Machine-learning estimates for possibly hypothetical materials (not simulated directly):

Compound, Theory, Remark, Density [g/cm³]
amorphous Si65Ca25K10 oxynitride with 29% N, ML-r²SCAN+rVV10, a learned potential made the glass, 2.74